Learned estimates of DFT results for real and hypothetical materials.

Q: What does ML-r2SCAN+rVV10 with HSE06 band edges give for a Fe(110) coating on SiC(110) (zinc blende type)?
A: The n-type barrier height is 0.49 eV.

Task: estimate the ML-r2SCAN result for Rb4Hg2O3 [#8].
Answer: compression modulus 22.2 GPa

Task: estimate the ML-r2SCAN+rVV10 with HSE06 band edges result for a tetragonal ZrH2(101) contact to cubic TlBr(110), fit 3 (remark: this method failed a lab check).
Answer: n-type barrier height -0.31 eV

Q: What does ML-r2SCAN+rVV10 give for C9H8V2O6 [#2]?
A: The me* is 14.3 mₑ.